Estimated by a model fitted to DFT

Pm-3m LiTl(111) on P-3m1 Ba5Nb4O15(0001) / estimated r²SCAN+rVV10 (remark: this method failed a lab check: work of separation) / interface separation energy 1.42 J m-2
Ti(10-11) [P6<sub>3</sub>/mmc]/TiB<sub>2</sub>(0001) [P6/mmm] / estimated r²SCAN+rVV10 / interface separation energy 8.2 J m-2
Bi<sub>2</sub>O<sub>2</sub>Se(101) [I4/mmm]/NdPO<sub>4</sub>(010) [P2<sub>1</sub>/c] / estimated r²SCAN+rVV10 / interface separation energy 0.48 J m-2
NiGe(011) [Pnma]/YZn(110) [Pm-3m] / estimated r²SCAN+rVV10 / interface separation energy 2.82 J m-2
TiB(001) [Pnma]/MgSiAs<sub>2</sub>(101) [I-42d] / estimated r²SCAN+rVV10 (remark: this method failed a lab check: work of separation) / interface separation energy 2.46 J m-2
Ti<sub>2</sub>InN(0001) [P6<sub>3</sub>/mmc]/B<sub>6</sub>P(0001) [R-3m] / estimated r²SCAN+rVV10 (remark: this method failed a lab check: work of separation) / interface separation energy 5.84 J m-2
Au(111) [Fm-3m]/SmSF(001) [P4/nmm] / estimated r²SCAN+rVV10 (remark: this method failed a lab check: work of separation) / interface separation energy 0.81 J m-2
Ta<sub>5</sub>Si<sub>3</sub>(110) [I4/mcm]/K<sub>2</sub>SiF<sub>6</sub>(110) [Fm-3m] / estimated r²SCAN+rVV10 (remark: this method failed a lab check: work of separation) / interface separation energy 0.44 J m-2
TaTe<sub>2</sub>(20-1) [C2/m]/Pd<sub>2</sub>Si(0001) [P-62m] / estimated r²SCAN+rVV10 / interface separation energy 1.27 J m-2
Pm-3m YB6(110) on R-3 MnTiO3(01-12) / estimated r²SCAN+rVV10 (remark: this method failed a lab check: work of separation) / interface separation energy 2.08 J m-2
LaSn<sub>3</sub>(100) [Pm-3m]/BaF<sub>2</sub>(110) [Fm-3m] / estimated r²SCAN+rVV10 (remark: this method failed a lab check: work of separation) / interface separation energy 0.65 J m-2
Al(111) on top of Ni<sub>2</sub>Si(101) (Co2Si type) / estimated r²SCAN+rVV10 (remark: this method has passed no lab check, and failed one on pairs that react) / work of interfacial separation per unit area 3.13 J m-2
Fm-3m KBr(100) on P4/nmm LaSF(001) / estimated r²SCAN+rVV10 / interface separation energy 0.24 J m-2
Ag<sub>3</sub>Sn(001) [Pmmn]/TaB(001) [Cmcm] / estimated r²SCAN+rVV10 / interface separation energy 2.61 J m-2
P-6m2 WN(0001) on Fm-3m VH2(111) / estimated r²SCAN+rVV10 / interface separation energy 5.44 J m-2
LaAsTe(001) [Pnma]/RbPrSe<sub>2</sub>(0001) [R-3m] / estimated r²SCAN+rVV10 / interface separation energy 0.63 J m-2
P21/c Co2Al9(101) on P63/mmc K3Sb(0001) / estimated r²SCAN+rVV10 (remark: this method failed a lab check: work of separation) / interface separation energy 1.07 J m-2
Cmce Ga(111) on C2/m CuAl(11-2) / estimated r²SCAN+rVV10 / interface separation energy 2.31 J m-2
Ir(110) [Fm-3m]/Ti<sub>3</sub>AlC<sub>2</sub>(0001) [P6<sub>3</sub>/mmc] / estimated r²SCAN+rVV10 / interface separation energy 6.31 J m-2
Sc(0001) on top of TiO<sub>2</sub>(101) (rutile structure) / estimated r²SCAN+rVV10 (remark: this method failed a lab check: a work of adhesion's change between two substrates) / work of interfacial separation per unit area 3.55 J m-2
R-3m Y2C(0001) on R-3m KTbS2(0001) / estimated r²SCAN+rVV10 (remark: this method failed a lab check: work of separation) / interface separation energy 0.23 J m-2
Fm-3m LaMg3(110) on P-6m2 WC(11-20) / estimated r²SCAN+rVV10 / interface separation energy 3.18 J m-2
Fm-3m LiI(111) on Fm-3m Rb2PtCl6(111) / estimated r²SCAN+rVV10 / interface separation energy 0.43 J m-2
AuZn(110) [Pm-3m]/HfGeTe<sub>4</sub>(010) [Cmc2<sub>1</sub>] / estimated r²SCAN+rVV10 (remark: this method failed a lab check: work of separation) / interface separation energy 0.65 J m-2